{"compound": "film of LiBr (100) [Fm3̄m] on Ba₅Ta₄O₁₅ (0001) [P3̄m1]", "method": "ML-r2SCAN+rVV10", "remark": "this method failed a lab check", "ideal work of separation [J/m2]": 0.5}